Predictions of a model fitted to DFT for known or invented materials

ScHfPd2Zn4 (Amm2); ML-DFT (r2SCAN); imaginary part of the interband dielectric function at 1.5 eV 22.2
Ta3Bi5Se (P31m); ML-r2SCAN+D4; cell volume per atom 27.4 A^3/atom
SnHfBS (P-6m2); ML-DFT (r2SCAN); T_Debye 326 K
Mg3FeZn3Si2 (P-62m); ML-DFT (r2SCAN); imaginary part of the interband dielectric function at 1.5 eV 24.8
Ir4ZnLa2As3 (P-4m2); ML-DFT (r2SCAN); longitudinal wave speed cL 4.50 km/s
Mo2TaKSe6 (P-62m), calculated at 300 K; ML-r2SCAN+rVV10; four-phonon scattering as a percentage of all scattering of heat-carrying phonons 6.9
NbZr6S2 (P-62m); ML-DFT (r2SCAN); imaginary part of the dielectric function at 633 nm 27.3
film of P21/m tantalum triselenide (001) on P21/c Ba3As14(010); ML-r2SCAN+rVV10; d_min (film–substrate) 2.68 Å
BiAuSc2O6 (Ibca), at 300 K; ML-DFT (r2SCAN); κ_lat 3.7 W/m-K
Pd3Mg9Y (C2/m); ML-DFT (r2SCAN); imaginary part of the interband dielectric function at 2 eV 9.4
Ni2Co3Na5Rb10O20 (P-1); ML-r2SCAN+U and HSE06; refraction index 1.83
NaBa3CaSiS4 (I-4); ML-DFT (r2SCAN); phonon band centre 155 cm-1